Machine-learning estimates, not calculations

* SiC (carborundum) (P6₃mc, hexagonal), Scᵢ migration, 4H, 1+ charge state: surrogate r2SCAN migration barrier 2.72 eV
* anatase (titanium(IV) oxide), W_Ti-W_Ti associate: ML-predicted HSE06 binding energy of the complex for EF at midgap (positive if bound) -0.15 eV